ML-r2SCAN meta-GGA predicts that amorphous B49Ti35Bi16 oxynitride with 23% N (remark: a learned potential made the glass) has a static dielectric constant ε_0 of 16.2.

ML-r2SCAN meta-GGA predicts that Sc3Nb12Zn3N11 [P-3m1] has a plasma frequency ω_p of 2.56 eV.

ML-HSE06 hybrid DFT predicts that Sr2SnO4 [P2] has a clamped-ion dielectric permittivity ε(∞) of 3.50.

ML-r2SCAN meta-GGA gives HfSrIr4Al2 [P-6m2] a plasma frequency ω_p of 3.92 eV.

ML-r2SCAN meta-GGA gives Mn2MgO4 [I41/a] an ε_elec from r2SCAN of 5.00.

ML-r2SCAN+U and HSE06 predicts that CaCoAs2Ru2O9 [R-3] has a static k value of 13.0.

ML-r2SCAN meta-GGA predicts that TaPdSi3 [Cmmm] has an average linear thermal expansion coefficient at 300 K of 8.0 ppm/K.

ML-r2SCAN+rVV10 predicts that BaSrCa2Se4 [R-3m] (300 K) has a monoisotopic lattice thermal conductivity of 5.8 W/m·K.